# Properties predicted by machine learning for materials that may not exist

| Crystal | Symmetry | System | Theory | Remark | Result |
|---|---|---|---|---|---|
| Ga0.9375Al0.0625Sb–Al0.3125Ga0.6875As0.625P0.25Sb0.125 heterointerface, (001) orientation, at the in-plane lattice constant of AlP | - | - | ML-HSE06 + spin-orbit coupling | this method failed a lab check | conduction band lineup (Al0.3125Ga0.6875As0.625P0.25Sb0.125 measured from Al0.0625Ga0.9375Sb) 0.26 eV |
| Bi2O2(SO4) | C2/c | F-on-O substitution (F_O) | ML-r2SCAN with HSE06 band edges | further charges may be stable | donor level (0/+1) above Ev 3.50 eV |